Estimates, from a fitted model

Working with bismuth lanthanum bromide (Bi₁.₄La₀.₆Br₅)? Remember its ML-estimated bandgap is 2.37 eV.
Cd₄As₂Br₂.₁Cl₀.₉ sample notes — ML-estimated energy gap should be 2.0 eV.
In addition, the ML-estimated bandgap of barium strontium sulfide (BaSr₅S₆) is 3.85 electron volts.
Per our discussion, Cu₁.₉₉₅Ag₀.₁₀₅Zn₁.₀₃Ge₀.₄₂Si₀.₅₄Se₄ has an ML-estimated fundamental gap of 1.8 eV.
fwiw the ML-estimated band-gap energy of InAs0.26Sb0.74 is 0.46 eV
Nominal ML-estimated bandgap of HoAgTe2: 1.3 eV
It is well established that the ML-estimated E_g of YBaC₄N₇ is 4.26 electron-volts.
RT ML-estimated band gap of Li₁.₈₅Na₀.₁₅CO₃: 7.45 electron-volts
Ag₂Hg₃Ge₂S₈ is characterized by an ML-estimated bandgap of 2.4 electron volts.
Right, the ML-estimated band gap energy of VAgP₂O₈ is 2.24 eV.
Quick answer: C₀.₂N₀.₈ has a room-temperature ML-estimated band gap of 4.69 eV.
One useful number: lithium copper oxide (LiCu₂O₄) has an ML-estimated energy gap of 0.49 eV.